Estimated by a model fitted to DFT

a HfO2(010) [Pbca]/InTaO4(110) junction was studied in ML-estimated r2SCAN+rVV10, where its work of separation equals 1.8 J/m².

Within ML-estimated r2SCAN+rVV10, Pb(001) on ZrO2(001) (tetragonal zirconia structure) (remark: this method failed a lab check: a work of adhesion's change between two substrates) is found to have a work of separation of 0.5 J/m².

a TaSb2(20-1)/NbRu(101) junction was studied in ML-estimated r2SCAN+rVV10, where its work of separation equals 3.2 J/m².

a KLaTe2(11-20)/LiBr(100) junction was studied in ML-estimated r2SCAN+rVV10, where its work of separation equals 0.3 J/m².